Within ML-DFT-r2SCAN, a-InTeSe (atomic ratio In:Te:Se = 53:3:44) (remark: a learned potential made the glass) is found to have a static relative permittivity εr of 23.0.
Within ML-DFT-r2SCAN, La5Sc4Si4 (Cmmm) is found to have an unscreened plasma frequency of 1.60 eV.
Within ML-r2SCAN+rVV10, Na(110) in contact with rock salt-type KCl(110) (remark: this method failed a lab check) is found to have a work of separation of 0.22 J/m².
Within ML-r2SCAN+rVV10 with HSE06 band edges, a HfC(100) [Fm-3m] contact to PbS(100) [Fm-3m] (remark: this method failed a lab check) is found to have a barrier height ΦBn of 0.02 eV.
The (121) surface plane of Br8Li6Sn (Pnma, #62) was studied in ML-DFT-r2SCAN, where its surface energy equals 0.18 J/m².
BaZrO3(110) [Pm-3m] on top of MgGeP2(100) [I-42d] was studied in ML-r2SCAN+rVV10 with HSE06 band edges, where its valence-band offset (BaZrO3 minus MgGeP2) equals -2.95 eV.
a-GaGeTe (atomic ratio Ga:Ge:Te = 17:21:62) was studied in ML-r2SCAN+D3 (remark: a learned potential made the glass), where its E_form equals -0.08 eV/atom.
a ZrCu5/AlGaN2(000-1) stack was studied in ML-DFT-r2SCAN, where its γ_int equals 0.67 J/m².
BPdV (Cmcm, #63) was studied in ML-DFT-r2SCAN, where its heat of formation equals -0.57 eV/atom.
Within ML-r2SCAN+rVV10, La4Pd2Te8Th (I-4, #82) is found to have an electron effective mass m* of 0.94 m_e.
Within ML-DFT-r2SCAN, PtRh2Ti3 (Cmmm, #65) is found to have an unscreened plasma frequency of 4.73 eV.
Li2N4SiW (Pc, #7) was studied in ML-DFT-r2SCAN, where its bulk modulus B equals 113 GPa.